Estimated by a model fitted to DFT

compound & theory & remark & result \\
\hline
film of P6/mmm AlB$_{2}$(10-11) on Fm-3m Ag(110) & surrogate r²SCAN+rVV10 & - & work of separation per unit area 1.9 J/m^2 \\
film of Pmc2$_{1}$ ScAlN$_{2}$(010) [wurtzite (10-10)] on R-3m RbPrSe$_{2}$(0001) & surrogate r²SCAN+rVV10 & - & work of separation per unit area 0.5 J/m^2 \\
film of P6$_{3}$/mmc Lu(10-10) on I4/mmm Gd$_{2}$BiO$_{2}$(101) & surrogate r²SCAN+rVV10 & - & work of separation per unit area 2.5 J/m^2 \\
film of Pnma Pt$_{2}$Ge$_{3}$(100) on P4/mbm Ta$_{3}$B$_{2}$(100) & surrogate r²SCAN+rVV10 & - & work of separation per unit area 5.9 J/m^2 \\
film of Fm-3m Co$_{2}$FeAl(111) on Fm-3m Rh(111) & surrogate r²SCAN+rVV10 & - & work of separation per unit area 4.7 J/m^2 \\
film of P-62m CaP(10-10) on P2$_{1}$/m HfSe$_{3}$(101) & surrogate r²SCAN+rVV10 & - & work of separation per unit area 1.2 J/m^2 \\
film of Pbcn W$_{2}$C(101) on Pm-3m VTc(100) & surrogate r²SCAN+rVV10 & - & work of separation per unit area 6.3 J/m^2 \\
film of Im-3m Na(111) on Fm-3m Ir(111) & surrogate r²SCAN+rVV10 & - & work of separation per unit area 2 J/m^2 \\
film of Pm-3n Nb$_{3}$Au(100) on R-3m NaN$_{3}$(01-12) & surrogate r²SCAN+rVV10 & this method failed a lab check: work of separation & work of separation per unit area 1.2 J/m^2 \\
Cu(001) deposited on AlF$_{3}$(01−12) & surrogate r²SCAN+rVV10 & this method failed a lab check: a work of adhesion's change between two substrates & interface separation energy 0.4 J/m^2 \\
film of Fd-3m LaMg$_{2}$(100) on Fm-3m MgO(100) & surrogate r²SCAN+rVV10 & this method failed a lab check: work of separation & work of separation per unit area 0.9 J/m^2 \\
film of Fm-3m Cu(110) on R-3c PrAlO$_{3}$(11-20) & surrogate r²SCAN+rVV10 & this method failed a lab check: work of separation & work of separation per unit area 1.3 J/m^2 \\
Mg(0001) on PbWO4(101) (scheelite structure) & surrogate r²SCAN+rVV10 & this method failed a lab check: a work of adhesion's change between two substrates & interface separation energy 0.6 J/m^2 \\
film of P-62m Pt$_{2}$Ge(10-10) on Pbam Ti$_{9}$Se$_{2}$(010) & surrogate r²SCAN+rVV10 & - & work of separation per unit area 3.2 J/m^2 \\
film of Pm-3m SmRh(100) on P4$_{2}$/mnm SnO$_{2}$(101) & surrogate r²SCAN+rVV10 & this method failed a lab check: work of separation & work of separation per unit area 3.9 J/m^2 \\
film of Cmcm ScGe(111) on I4/mmm CaO$_{2}$(001) & surrogate r²SCAN+rVV10 & this method failed a lab check: work of separation & work of separation per unit area 5.6 J/m^2 \\
Cmcm Y3Ge4(001) on C2/m NbTe2(20-1) & surrogate r²SCAN+rVV10 & - & work of separation per unit area 1.1 J/m^2 \\
film of Pm-3m PdCu$_{3}$(100) on Pm-3m MgPd(100) & surrogate r²SCAN+rVV10 & - & work of separation per unit area 3.2 J/m^2 \\
film of P6$_{3}$/mmc Ru(10-10) on Fm-3m Cu(110) & surrogate r²SCAN+rVV10 & - & work of separation per unit area 3.8 J/m^2 \\
film of R-3c Al$_{2}$O$_{3}$(01-12) on P3$_{1}$21 BeF$_{2}$(10-10) & surrogate r²SCAN+rVV10 & - & work of separation per unit area 2.4 J/m^2 \\
film of P6$_{3}$/mmc Ti$_{2}$GaC(0001) on P-3m1 Ti$_{2}$O(0001) & surrogate r²SCAN+rVV10 & - & work of separation per unit area 4.7 J/m^2 \\
film of Pm-3m SrMnO$_{3}$(111) on Immm CsS(010) & surrogate r²SCAN+rVV10 & - & work of separation per unit area 1 J/m^2 \\
film of Pmmn TaNi$_{3}$(100) on R-3m PtCoO$_{2}$(0001) & surrogate r²SCAN+rVV10 & - & work of separation per unit area 6.2 J/m^2 \\
film of R-3m Pt$_{3}$Te$_{4}$(0001) on P6$_{3}$/mmc Zr$_{3}$Al$_{3}$C$_{5}$(0001) & surrogate r²SCAN+rVV10 & - & work of separation per unit area 1.5 J/m^2 \\